Estimates for ideal, clean interfaces

Task: estimate the ML-estimated r2SCAN+rVV10 result for P-3m1 PtSe2(0001) on P63/mmc Ho(10-11).
Answer: separation work 2.64 J m-2

Task: estimate the ML-estimated r2SCAN+rVV10 result for I4/mmm In(110) on P4/mmm SrNb4O6(001).
Answer: separation work 0.87 J m-2

Q: What does ML-estimated r2SCAN+rVV10 give for ThTe(110)/PtSe2(0001)?
A: The separation work is 1.32 J m-2.

Task: estimate the ML-estimated r2SCAN+rVV10 result for NbPd3(001)/Nb3Te(110).
Answer: separation work 4.73 J m-2

Task: estimate the ML-estimated r2SCAN+rVV10 result for TaIr3(100)/TiH2(101).
Answer: separation work 4.12 J m-2

Task: estimate the ML-estimated r2SCAN+rVV10 result for PdCu3(110)/Mg(10-11).
Answer: separation work 2.84 J m-2

Q: What does ML-estimated r2SCAN+rVV10 give for TlSbTe2(0001)/BP(110)?
A: The separation work is 0.5 J m-2.

Task: estimate the ML-estimated r2SCAN+rVV10 result for TaRu(101)/BaSnO3(110) (remark: this method failed a lab check: work of separation).
Answer: separation work 3.25 J m-2